# Neural-network predictions

formula  space group  system  functional  remark  result
double perovskite lanthanum nickel manganese oxide  #14  -  ML-r2SCAN+U and HSE06  -  optical permittivity ε_opt 5.72
monoclinic AgMgGaO₃  #8  N-on-O substitution (N(O)), at the chemical potential limit most favorable to the defect  ML-r2SCAN+rVV10 with HSE06 band edges  further charges may be stable  E_form (E_F at midgap) 4.20 eV
Pb(111) deposited on scheelite-type LiYF₄(112)  -  -  ML-r2SCAN+rVV10 with HSE06 band edges  -  electron injection barrier 3.74 eV
BiInS3  R3m  -  ML-r2SCAN+rVV10  -  E_f -0.56 eV/atom